Neural-network predictions for materials that may not exist (not simulated directly):

formula	space group	theory	result
Cu2PdZn3Ga2	P3m1, trigonal	ML-DFT (r2SCAN)	Im(ε) at 633 nm 22.4
Ca7CdGe6Mo2O24	P2, monoclinic	ML-hybrid DFT (HSE06)	largest atomic magnetic moment 1.07 Bohr magnetons
SrYAl3O7	P21, monoclinic	ML-hybrid DFT (HSE06)	electronic contribution to the polarizability 14.5 Å³ per formula unit
Y11Ni4In9	Cmmm	ML-DFT (r2SCAN)	ρ_0λ along the best axis 13.8 ×10⁻¹⁶ Ω m²
Sc3ZrC2Se2	P3m1	ML-DFT (r2SCAN)	bulk resistivity × electron mean free path 25.9 ×10⁻¹⁶ Ω m²
Ca4Ba3Si3O12Te	P-43n, cubic	ML-DFT (r2SCAN)	density of states effective mass for electrons 0.47 m_e
Rb3TiGe4	Pnma, orthorhombic	ML-hybrid DFT (HSE06)	volume 33.2 Å³/atom
Ba3Cu2Fe2O5Se2(001) surface	I4/mmm, tetragonal	ML-DFT (r2SCAN)	direction-averaged surface stress (tensile positive) -0.63 N/m